Estimates, from a fitted model

# ML-estimated energy gap [eV]; ML-estimated shear modulus [GPa]; ML-estimated total thermal conductivity [W/mK]
Mg0.6Sr0.4O is 6.3, 79, 6.5
In0.58Ga0.42P is 1.9, 41, 14.4
Tm2CdS1.6O2.4 is 3.5, 46, 4.10
CaNaSb is 1.4, 23, 2.18
AgAlCs2Cl6 is 5.0, 7.8, 0.410
KZn2In3GeS9 is 2.9, 17, 1.42
Ba2Te2P2O11 is 4.6, 27, 1.80
Ba0.05Hg0.95S is 1.7, 15, 0.51
SnCu2O3 is 1.6, 32, 4.18
W4Eu2O11 is 1.0, 68, 3.50
ILa6Pt3S10 is 1.8, 31, 0.92
ZrY2Se5 is 1.0, 37, 1.28
Ag3B3H2O7 is 3.2, 18, 1.40
W3Ag8O13 is 2.7, 11, 1.10
LiY0.5In0.5S2 is 3.1, 26, 2.29
Y0.94Rh0.06AgHfS4 is 1.8, 24, 1.38
CrSr2CaO6 is 1.7, 47, 2.75
HgB2O4 is 4.1, 39, 4.48
Cu3.12Cs4.88SiSe6 is 2.3, 9, 0.51
YH2Pd2O6 is 1.6, 56, 3.80
V2DyLi3O8 is 3.4, 39, 2.95
CuK2Br2F2 is 2.2, 11, 1.39
MoSe1.51Te0.49 is 1.4, 33, 16.0
CsNCl2 is 3.5, 4.7, 0.68